ML-r2SCAN gives the (100) face of elpasolite Cs₂NaBiBr₆ a surface energy σ of 0.17 J m-2.
ML-r2SCAN+rVV10 with HSE06 band edges predicts that monolayer h-BN on Pt3Sn(111) (remark: this method failed a lab check) has a Schottky barrier height for electrons of 3.64 eV.
ML-r2SCAN+rVV10 predicts that amorphous W₁₃Ti₉.₆Nb₃.₂Al₃.₂O₇₁ (remark: a learned potential made the glass) has a density of 4.76 g/cm³.
an ML model of a dielectric-dependent hybrid with spin–orbit coupling predicts that KTa0.75Nb0.25O3/NaSbO3 on NdScO3(001) (remark: this method failed a lab check) has a conduction band offset (second layer relative to the first layer) of -1.07 eV.
ML-r2SCAN predicts that ErBeBr in Cmcm (remark: 4f levels left out) has an estimated bandgap of 0.00 eV.
ML-r2SCAN with HSE06 band edges predicts that a Rh-for-Li substitution in β-lithium boronitride (remark: further charges may be stable) has an acceptor ionization energy (0/−1) of 3.06 eV.
ML-r2SCAN gives the (011) face of Ti₃WGa₄ in Pmma a surface energy σ of 1.79 J m-2.
ML-r2SCAN+rVV10 with HSE06 band edges gives monolayer MoSSe (Se side down) on Ga(010) (remark: this method failed a lab check) a Schottky barrier height for electrons of 0.92 eV.
ML-r2SCAN predicts that VMn₃Ni₁₂ in P4/mmm has an enthalpy of formation of -0.19 eV atom⁻¹.
ML-r2SCAN+rVV10 gives ML BiOI supported on 1T-TaS₂ an unrelaxed interfacial cleavage energy of 0.25 J m-2.
ML-r2SCAN+rVV10 with HSE06 band edges predicts that a K monovacancy in K₂Rh₂USe₆ in C2/m (at the allowed chemical potentials that minimize its formation energy) (remark: further charges may be stable) has a ΔH_f (E_F = E_VBM + E_g/2) of 0.36 eV.
an ML model of the study of adsorption in HSE06 (starting from r2SCAN's structures) gives the (001) face of Ba₃Ti₆InN₉ in Pm an E_ads(Cl) from HSE06 of -2.21 eV.
ML-r2SCAN+rVV10 gives C4H10N2O2 in Pnma an estimated bandgap of 5.09 eV.
ML-r2SCAN gives NbTe10Mo8Au3 in R-3m (remark: without LO-TO splitting) a highest Γ-point phonon frequency of 279 cm-1.
ML-HSE06 predicts that amorphous Si–Mg–O–N (21.8 at.% Si, 21 at.% Mg, 42.3 at.% O and 14.9 at.% N) (remark: a learned potential made the glass) has an estimated E_g (with band tails) of 4.24 eV.
ML-r2SCAN gives CuAl₂Sn₂P₅ in P1 a direction-averaged coefficient of linear thermal expansion (CLTE) at 300 K of 5.5 10⁻⁶/K.
ML-r2SCAN gives BaAu₂P₂ in I4/mmm an enthalpy of formation of -0.60 eV atom⁻¹.
ML-r2SCAN+rVV10 with HSE06 band edges gives a Te-for-Sb substitution in Ca₅Al₂Sb₆ in Pnma (at the allowed chemical potentials that minimize its formation energy) (remark: further charges may be stable) a ΔH_f (E_F = E_VBM + E_g/2) of 0.95 eV.
ML-r2SCAN gives the Zr₃Ag/Al₂O₃ interface (remark: a learned potential made the glass) a work of separation with slabs frozen at the interface geometry of 2.52 J m-2.
ML-r2SCAN predicts that the (012) surface of LiCdGaP2 in I212121 has an ionization energy of 4.77 eV.
ML-r2SCAN+rVV10 predicts that a Zn₂SnO₄ (100) [Imma] [spinel (110)]/RbHoO₂ (10-14) [R-3m] stack (remark: this method failed a lab check) has a work of separation of 1.46 J m-2.
ML-r2SCAN with HSE06's shift predicts that amorphous Al–Zr–Si–Hf–O–N (12.1 at.% Al, 12.1 at.% Zr, 8.1 at.% Si, 4.4 at.% Hf, 55 at.% O and 8.2 at.% N) (remark: a learned potential made the glass; this method failed a lab check) has an estimated optical band gap (Tauc) of 4.44 eV.
ML-r2SCAN+rVV10 predicts that K2Pt(IO3)6 in R-3 has a shear modulus of 23.1 GPa.
ML-DD-RSH-CAM predicts that a native Si interstitial in ordered Sn₀.₅Si₀.₅O₂ in I4₁md (remark: further charges may be stable) has a (+1/0) charge transition level above the VBM of 4.94 eV.
ML-HSE06 with spin–orbit coupling predicts that the junction between Al₀.₃₇₅Ga₀.₆₂₅As and Sn grown on Ge(110) (remark: this method failed a lab check) has a conduction band offset (second layer relative to the first layer) of -0.47 eV.
ML-r2SCAN predicts that K and Cd on each other's sites in Y2K2Cd in P42/mnm (charge: 0) has a ΔE for site exchange of a nearby atom pair of 0.87 eV.
ML-r2SCAN with HSE06 band edges predicts that a B-for-Ga substitution in FeGa₃ (iron trigallide) in P4₂/mnm (remark: further charges may be stable) has a (+1/0) charge transition level above the VBM of 0.46 eV.
ML-HSE06 predicts that Nb on S's site in In3NbS6 in P1 (remark: further charges may be stable) has an acceptor ionization energy (0/−1) of 0.71 eV.
ML-r2SCAN and r2SCAN+rVV10 gives CdMgTe2 in I-42d a static dielectric constant κ of 8.6.
ML-r2SCAN gives Hf₈Ti₁₆As₅N₁₀ in F-43m an estimated bandgap of 0.00 eV.
ML-HSE06 with spin–orbit coupling gives the junction between MgS₀.₀₆₂₅Se₀.₉₃₇₅ and In₀.₉₃₇₅Al₀.₀₆₂₅As₀.₉₃₇₅Sb₀.₀₆₂₅ grown on InP(001) (remark: this method failed a lab check) a conduction band offset (second layer relative to the first layer) of -1.12 eV.
ML-r2SCAN+U gives ZnSc2CrO6 in C2/c a bulk modulus K of 164 GPa.